ML estimates for materials that may not exist (not calculations)

With an ML model of a learned potential, we obtain for glassy scandium silicon oxide (Sc₀.₆Si₀.₄O₁.₇) a mass density of 3.19 g/cm^3.
With ML-r2SCAN+rVV10, we obtain for the Si-terminated A15-structured Mo₃Si(110)–Bi(0001) interface (remark: this method failed a lab check) a work of separation of 1.09 J m-2.
With ML-HSE06, we obtain for InZrSe2S in P-3m1 a predicted electronic band gap of 0.70 eV.
Calculations on an orthorhombic Ni₃B(011) contact to orthorhombic BaZnOS(010) with ML-r2SCAN+rVV10 with HSE06 band edges (remark: this method failed a lab check) yield an n-type Schottky barrier of 0.98 eV.